Properties predicted by machine learning.

When orthorhombic AgCoS<sub>2</sub> [Pmn2<sub>1</sub>] (temperature: 300 K) is calculated with ML-r2SCAN+rVV10, the heat capacity weighted anharmonic linewidth percent of frequency is 3.78.

When monoclinic K<sub>2</sub>U<sub>2</sub>O<sub>7</sub> [C2/m] (temperature: 300 K) is calculated with ML-DFT-r2SCAN, the heat capacity weighted anharmonic linewidth percent of frequency is 5.12.

When La3GaFeSi3P9 [P1] (at 300 K) is calculated with ML-DFT-r2SCAN, the heat capacity weighted anharmonic linewidth percent of frequency is 1.30.

When tetragonal Sr<sub>4</sub>Ca<sub>14</sub>As<sub>6</sub>Se<sub>6</sub>O<sub>3</sub> [I-42d] (temperature: 300 K) is calculated with ML-DFT-r2SCAN, the heat capacity weighted anharmonic linewidth percent of frequency is 2.18.

We ran ML-r2SCAN+U on monoclinic Cu<sub>2</sub>NiPdO<sub>5</sub> [C2] (temperature: 300 K) and found that its heat capacity weighted anharmonic linewidth percent of frequency is 1.32.

We ran ML-r2SCAN+U on monoclinic Cr<sub>5</sub>Mo<sub>3</sub>W<sub>2</sub>O<sub>15</sub> [C2/m] (temperature: 300 K) and found that its heat capacity weighted anharmonic linewidth percent of frequency is 0.91.

When Li3CaBiI4Br4 [C2/c] (at 300 K) is calculated with ML-r2SCAN+rVV10, the heat capacity weighted anharmonic linewidth percent of frequency is 5.67.

We ran ML-DFT-r2SCAN on monoclinic In<sub>2</sub>Os<sub>2</sub>O<sub>7</sub> [C2/m] (temperature: 300 K) and found that its heat capacity weighted anharmonic linewidth percent of frequency is 2.90.

We ran ML-DFT-r2SCAN on orthorhombic VAsO<sub>4</sub> [Pna2<sub>1</sub>] (temperature: 300 K) and found that its heat capacity weighted anharmonic linewidth percent of frequency is 2.69.

When tetragonal AgZn<sub>2</sub>HfO<sub>4</sub> [I-42m] (temperature: 300 K) is calculated with ML-DFT-r2SCAN, the heat capacity weighted anharmonic linewidth percent of frequency is 3.59.

We ran ML-r2SCAN+rVV10 on trigonal BaCaHgAs<sub>2</sub> [P3] (temperature: 300 K) and found that its heat capacity weighted anharmonic linewidth percent of frequency is 2.70.

When orthorhombic K<sub>3</sub>POSe<sub>3</sub> [Cmc2<sub>1</sub>] (temperature: 300 K) is calculated with ML-DFT-r2SCAN, the heat capacity weighted anharmonic linewidth percent of frequency is 5.43.